Estimates, from a fitted model

For each compound: ML-estimated lattice constant a [Å]; ML-estimated atomic volume Ω [Å³]; ML-estimated Debye temperature θ_D [K]; ML-estimated modulus of elasticity [GPa]
OFe6Si6 [P6/mmm] is 5.472 11.66 622 283
SrGeSe<sub>2</sub> [P6<sub>3</sub>/mmc] is 5.868 27.3 228 53
ZnHg(SeCP)<sub>4</sub> [I-4] is 11.42 22.8 164 21.9
Nd2Zn3Cu9P7 [P-6] is 9.10 15.24 328 133
Co<sub>0.0467</sub>Al<sub>0.8873</sub>Fe<sub>0.156</sub>Cu<sub>0.91</sub> [Pm-3m] is 5.418 13.28 418 164
MnFe<sub>4</sub>Rb<sub>3</sub>O<sub>12</sub> [Im-3] is 8.17 14.65 336 73
K<sub>3</sub>BeI<sub>5</sub> [I4/mcm] is 10.32 39.1 127 15.5
Ti<sub>0.99</sub>Zr<sub>0.01</sub>C [Fm-3m] is 4.502 10.63 928 460
Cs<sub>3</sub>NaFeCl<sub>6</sub> [R-3c] is 11.68 30.7 172 22.9
MnPdF<sub>6</sub> [R-3] is 5.078 12.57 313 55
Dy<sub>0.86</sub>Hf<sub>0.14</sub> [P6<sub>3</sub>/mmc] is 4.339 30.2 179 64
Rb<sub>2</sub>HfCu<sub>3</sub>F<sub>12</sub> [R-3m] is 7.02 15.34 265 54
HoNi₂In [#225] is 6.63 16.93 282 122
AsPb<sub>2</sub>O<sub>3</sub>F [P6<sub>3</sub>/m] is 9.29 17.46 197 42.8
P<sub>2</sub>S [P-3m1] is 4.897 22.8 275 32.6
V<sub>0.79</sub>W<sub>0.21</sub>PO<sub>5</sub> [P4/n] is 7.60 12.22 457 95
Ni<sub>2</sub>C [R-3m] is 3.526 9.30 447 190
Ca3.06Ho0.94Bi3 [I-43d] is 9.25 31.1 194 62
YSiO [F-43m] is 4.626 17.09 497 167
Ca<sub>0.4</sub>Y<sub>0.6</sub>F<sub>2.22</sub> [Fm-3m] is 5.937 13.67 411 103
PrNb<sub>2.95</sub>B<sub>2.95</sub> [Pm-3m] is 4.704 14.30 471 266
Sc0.46Ta0.54Co2 [Fd-3m] is 6.55 13.19 379 232
MgAg<sub>4</sub>P<sub>2</sub> [R-3m] is 5.452 17.83 213 66
Sn0.88Co0.12O2 [P42/mnm] is 4.681 11.54 543 251
Er<sub>3</sub>GaCl [Pm-3m] is 5.547 24.9 227 87
Co<sub>1.05</sub>Ba<sub>2.95</sub>S [Pm-3m] is 6.48 37.2 129 24.1
ZnIn<sub>4</sub>CuSe<sub>8</sub> [Fd-3m] is 8.46 25.6 208 54
Y3MgAlS7 [P63] is 9.84 20.9 345 89
Rb<sub>2</sub>ZrN<sub>6</sub> [Fm-3m] is 6.61 17.89 269 46.9
Cd2Te6Os [Fm-3m] is 8.47 27.9 177 58
Na<sub>2</sub>MoF<sub>6</sub> [P4<sub>2</sub>/mnm] is 5.628 14.20 328 44.8
RhSb2Te [Im-3] is 8.73 24.7 238 113